Estimates, from a fitted model

# ML-estimated bandgap [eV]; ML-estimated formation enthalpy [eV atom⁻¹]; ML-estimated Debye temperature [K]
BaNb2Rb2S11, 2.08 -1.1 210
Fe0.9999Cr0.0101Se, 0.88 -0.35 200
KGaSi3Se8, 2.79 -0.77 200
InBr₅O₁₄, 4.33 -0.19 230
MoS₁.₉₅Se₀.₀₅, 1.85 -1.0 310
Cs₃Sb₁.₉₁Bi₀.₀₉Cl₉, 2.89 -1.6 150
BaH₂S₂O₆, 6.43 -1.8 280
Sn₅P₂O₁₃, 3.52 -2.0 320